Properties predicted by machine learning for known or invented materials (not simulated directly).

AsGaInPSZn [Cm], (001) face by ML-r²SCAN+rVV10 -> ionization potential (IP) 5.3 eV
O3Pb2Rb2 [I2_13], (100) face by ML-r2SCAN meta-GGA -> ionization potential (IP) 3.4 eV